Machine-learning estimates, not calculations

| Formula | Theory | Remark | W_sep [J/m2] |
|---|---|---|---|
| TiRe(110) [Pm-3m] covered by NiGe(001) [Pnma] | estimated r2SCAN+rVV10 | - | 3.95 |
| SrCuAs(0001) [P6_3/mmc] covered by Au(111) [Fm-3m] | estimated r2SCAN+rVV10 | this method failed a lab check: work of separation | 1.35 |